Surrogate-model predictions

Formula  Symmetry  System  Method  Remark  Result
monoclinic HfO2  -  beryllium–lithium defect pair (Be_Hf–Li_i)  estimated HSE06  -  binding energy (positive if they attract) (Be_Hf(-2) + Li_i(+1) → Be_Hf–Li_i(-1)) 1.81 eV
h-BN  P63/mmc  W on B's site next to interstitial vanadium (V, which isn't a vacancy)  estimated HSE06  -  binding energy (positive if they attract) (W_B(+2) + vanadium_i(+2) → W_B–vanadium_i(+4)) -1.57 eV
diamond cubic Si  Fd-3m  Mg on Si's site next to interstitial N  surrogate HSE06  -  binding energy (positive if they attract) (Mg_Si(-1) + N_i(0) → Mg_Si–N_i(-1)) 1.78 eV
beta-SiC  -  bismuth–nitrogen defect pair (Bi_Si–N_C)  estimated HSE06  shallow levels aren't counted  transition level above valence band (+1/0) 1.73 eV